Approximate values: calculated results with some random noise added.

For AlN/GaN (substrate: Al0.6875Ga0.3125N(0001)) (remark: this method failed a lab check: barrier for holes), we find the approximate HSE06 + SOC hole barrier from AlN into GaN to be about -0.81 eV.
Using approximate r²SCAN+rVV10 with HSE06 band edges, we find that the electron barrier from HfS2 into CdCl2 for a CdCl2/HfS2 heterobilayer is about 1.11 eV.
The approximate HSE06 + SOC result for the electron barrier from In0.8125Ga0.1875P into In0.8125Ga0.1875As0.625P0.375 of In0.8125Ga0.1875P/In0.8125Ga0.1875As0.625P0.375 on InP(001) is about -0.2 eV.
The approximate PBE0 result for the E_CBM - E(−1/−2) of O on N's site next to Si on Al's site in wurtzite AlN (P63mc) (remark: at or just beyond a band edge in HSE06) is about 0.46 eV.
Within the approximate DFT-r2SCAN approximation, the energy at the top of the highest solute-atom jump for diffusion of Nb-site Pd via Nb vacancies in bcc niobium metal takes the value 1.27 eV.
The approximate DFT-HSE06 functional places the ΔE_seg (In0.5Al0.5P bulk → interface) for iron incorporated on aluminum, gallium or indium sites at the interface between In0.5Al0.5P and the In0.5Ga0.5P(001) substrate (at a coverage of 1.55 × 10¹⁴ atoms cm⁻²) at about -0.08 eV.
Using approximate DFT-r2SCAN, we find that the energy change on moving the impurity from bulk germanium to the interface for boron occupying Ge or Si lattice sites at the interface of germanium on (110)-oriented silicon (at a coverage of 0.8 × 10¹⁴ atoms cm⁻²) is 0.1 eV.
Method: approximate DFT-r2SCAN; property: activation barrier for migration along the (0 1 0) plane (upper bound); structure: migration of the B interstitial in ordered ferroelectric HZO (q=+3); value: about 1.2 eV.
Within approximate r²SCAN+rVV10 with HSE06 band edges, the hole barrier from Ca2Si into ScBO3 for the orthorhombic Ca2Si(001)/rhombohedral ScBO3(10-14) heterojunction comes to about 5.1 eV.
System: Na substituting for Zn neighboring S substituting for O in zincite (zinc(II) oxide) (remark: a level of Na_Zn may be missing); functional: approximate DFT-HSE06; binding energy (energy cost of separating the pair) for n-type limit, EF = Ec: -0.3 eV.
Applied to B for Si in plane 3 (site 2, with 4 Si as neighbours) at a contact of amorphous Hf0.50Si0.50 on Si, sample 1, approximate HSE06 + SOC gives the energy change on segregation from the bulk as -0.83 eV.
The hole barrier from In0.375Al0.625Sb into MgSe0.125Te0.875 that approximate HSE06 + SOC assigns to InAlSb (In fraction 0.375)/MgSeTe (Te fraction 0.875) (substrate: In0.375Al0.625Sb(110)) is 1.59 eV.
The approximate r²SCAN+rVV10 with HSE06 band edges functional places the hole barrier from WTeS into Mo0.5W0.5S2 for a Mo0.5W0.5S2/WTeS heterobilayer (remark: this method failed a lab check: barrier for holes) at -0.10 eV.
The short answer is that the approximate DFT-r2SCAN ΔEm for 3D migration for diffusion of Zn-site Be via Zn vacancies in zincblende zinc(II) selenide (q=-2) is about 1.44 eV.
If you need the hole barrier from KNbO3 into BiScO3 for KNbO3/BiScO3 on BiScO3(001), approximate dielectric-dependent hybrid + SOC gives about -0.33 eV.
